The numbers that follow are not calculations or measurements: all are machine-learned estimates of what the specified method would give. Some random noise has been added.

Surrogate r2SCAN predicts the energy of segregation (dopant at the optimal interface site minus dopant in the semiconductor) for the Pd_i defect located at the Si(110)/HfZn2 (relaxed from COD 7221109) boundary (remark: an idealized interface) to be about -1.93 eV.
Entry for a single N interstitial at an interface site in the ErBi (relaxed from COD 1539423)/Si(111) stack (remark: an idealized interface): surrogate r2SCAN interface segregation energy (lowest-energy interface site minus semiconductor bulk site) = about -3.55 eV.
For a single In atom replacing Si at the junction of ScSn2 and Si(110) (remark: an idealized interface), the interface segregation energy at the surrogate r2SCAN level of theory is about -1.4 eV.
Density functional theory with surrogate r2SCAN puts the segregation energy per atom (most stable interface position minus a position inside the semiconductor) for the H interstitial at the interface between Re and Si(111) (remark: an idealized interface) at -1.2 eV.
The table lists the surrogate r2SCAN dopant segregation energy (best interface site relative to the semiconductor interior, negative if the interface is preferred) for interstitial Pd located at the SiGe(001)/LaCu2 boundary (remark: an idealized interface) as -2.3 eV.
For the Zn_Si substitutional defect at the buried interface of Sc3Si5-covered SiGe(110) (remark: an idealized interface), the interface segregation energy (lowest-energy interface site minus semiconductor bulk site) expected from surrogate r2SCAN is about -0.8 eV.
For the Ga (α-gallium)/SiGe(001) heterointerface hosting the Na interstitial (remark: an idealized interface), the minimum segregation energy (interface minus semiconductor interior, at the most favourable site) at the surrogate r2SCAN level of theory is -1.4 eV.
